Estimates, from a fitted model

# ML-estimated thermal expansion coefficient α [10⁻⁶/K]; ML-estimated thermal conductivity [W m⁻¹ K⁻¹]; ML-estimated bulk modulus [GPa]; ML-estimated Debye temperature [kelvin]; ML-estimated shear modulus G [gigapascals]
Sm₀.₂₅Fe₁.₇₅O₀.₆₅Zr₀.₂₇: 11.4, 5.8, 150, 400, 70
FeS₄Sb: 13.5, 3.2, 41, 280, 26.4
Zr₀.₇Hf₀.₃Br₂.₈₇: 24.9, 0.9, 18, 150, 10.1
VTbF₆: 5.8, 2.5, 56, 340, 30.7
ErAsO₄: 5.4, 9, 140, 440, 62
Ca0.9Ba0.1TiF6: -1.5, 3.2, 36, 350, 23.6
WRh2O6: 6.0, 9, 240, 450, 84
TaCo₀.₅₆₄C₀.₃₇₆: 7.0, 6.3, 260, 340, 112
Zr0.16Sc0.84Al3 (Pm-3m): 15.4, 47, 90, 560, 66
Cs₃Ag(MoO₄)₂: 26.0, 0.8, 29, 180, 10.9
NdAsO₃: 13.9, 2.3, 110, 360, 46.8
TeIrCrS₆: 12.4, 3.9, 47, 260, 28.1
Cr₁.₈₇Bi₀.₁₃O₃: 7.2, 7.3, 220, 640, 108
SrPr₂SO₅ (No. 127): 13.0, 1.8, 100, 360, 47.5
Zn₅Te₂Mo₃S₁₂: 13.0, 1.9, 27, 240, 16.6
Zr2AsS: 9.7, 14, 130, 390, 72
Mg(BrO₃)₂: 37.6, 2.2, 21, 280, 17.0
PbBr₀.₄₆I₁.₅₄: 29.8, 0.45, 16, 100, 7.3
Cd₂Ir₂O₇: 5.7, 4.6, 200, 410, 70
SrH2O2: 14.1, 8, 32, 340, 19.6
V0.91Mo0.09 (Im-3m): 8.7, 23, 170, 390, 50.0
Ba2LaTaO6: 7.1, 1.8, 130, 320, 47.2
CaO₂: 16.7, 5.5, 110, 560, 56
CdCo₂O₄: 6.8, 7.8, 210, 440, 63